Machine-learning estimates, not calculations

PrHg(110) [Pm-3m] deposited on Bi2Te3(0001) [R-3m] by ML-r²SCAN+rVV10 (remark: this method failed a lab check: work of separation) -> interface separation energy 1.23 J m-2
P-3m1 Ni2In3(10-10) on C2/m ZnV2O6(10-1) by ML-r²SCAN+rVV10 (remark: this method failed a lab check: work of separation) -> interface separation energy 0.97 J m-2
Hf2Si(001) [I4/mcm] deposited on Nb(100) [Im-3m] by ML-r²SCAN+rVV10 -> interface separation energy 4.81 J m-2
FeRh(110) [Pm-3m] deposited on AlAsO4(01-12) [P3_121] by ML-r²SCAN+rVV10 (remark: this method failed a lab check: work of separation) -> interface separation energy 1.91 J m-2
Ni3S2(10-11) [R32] deposited on Rh2P(110) [Fm-3m] by ML-r²SCAN+rVV10 -> interface separation energy 1.83 J m-2
SrTiO3(110) [Pm-3m] deposited on SrSnO3(010) [Pnma] by ML-r²SCAN+rVV10 -> interface separation energy 1.34 J m-2
Fm-3m LaTe(100) on Pn-3m SiC2N4(110) by ML-r²SCAN+rVV10 (remark: this method failed a lab check: work of separation) -> interface separation energy 0.68 J m-2
Mg(0001)/corundum-structured In2O3(0001) interface by ML-r²SCAN+rVV10 (remark: this method failed a lab check: a work of adhesion's change between two substrates) -> work of interfacial separation per unit area 2.1 J m-2
AgYTe2(101) [P-42_1m] deposited on Gd3GaO6(110) [Cmc2_1] by ML-r²SCAN+rVV10 -> interface separation energy 0.62 J m-2
Pm-3m Ba3SnO(111) on Fm-3m Mg2Si(111) by ML-r²SCAN+rVV10 (remark: this method failed a lab check: work of separation) -> interface separation energy 1.35 J m-2
Pnma IrSi(101) on P-3m1 MgI2(01-11) by ML-r²SCAN+rVV10 (remark: this method failed a lab check: work of separation) -> interface separation energy 0.43 J m-2
La(001) on Al-ended V2AlC(0001) (211 MAX structure) by ML-r²SCAN+rVV10 (remark: this method has passed no lab check, and failed one on pairs that react) -> work of interfacial separation per unit area 2.24 J m-2